* melt-quenched amorphous 36.9In₂O₃–46.2SrO–10.8Lu₂O₃–6.2Nb₂O₅ (mol%): ML-r2SCAN with HSE06's shift (remark: a learned potential made the glass; this method failed a lab check) predicted Tauc gap 3.3 eV
* rhombohedral In₃As₄S in No. 166, (011̄5) surface plane: ML-DFT (r2SCAN) γ_surf 0.3 J m⁻²
* orthorhombic Ba₄Ca₃AgO₁₈F₆ in No. 63: ML-DFT (r2SCAN) predicted Eg 0.1 eV
* trigonal Mg₉SiSb₂N₂ in No. 164: ML-r2SCAN+rVV10 formation energy -0.5 eV atom⁻¹
* largely disordered ScSr/a-HfO₂, with 2 interfacial O atoms per nm²: ML-DFT (r2SCAN) (remark: a learned potential made the glass; this method failed a lab check) effective work function (EWF) 3.3 eV
* Mg2Ir3Sn in P-3m1, (0001) surface: ML-DFT (r2SCAN) γ_surf 2.0 J m⁻²
* cubic CaS₂ (calcium disulfide) in No. 205, (201) surface plane: ML-DFT (r2SCAN) γ_surf 0.5 J m⁻²
* Th(100) (Fm3̄m) grown on Li₂CN₂(101) (I4/mmm): ML-r2SCAN+rVV10 (remark: this method failed a lab check) work of separation W_sep 0.7 J m⁻²
* InP in P63mc, O on P's site: ML-hybrid DFT (HSE06) (remark: further charges may be stable) transition level ε(+/0) measured from the VBM 1.1 eV
* F-43m CdS(110) on Fd-3m Si(100): ML-r2SCAN+rVV10 with HSE06 band edges valence-band edge of CdS above that of Si -1.4 eV
* melt-quenched amorphous Ge₁₆In₁₂Te₅₇Se₁₅: ML-r2SCAN+rVV10 (remark: a learned potential made the glass) Young's modulus 22 GPa
* a-SiO₂/a-HfO₂ interface with Ce–V oxide interlayer (cation ratio 75:25): ML-DFT (r2SCAN) (remark: a learned potential made the glass; this method failed a lab check; the HfO2 is largely crystalline) threshold-voltage change (ΔVTH) -0.47 V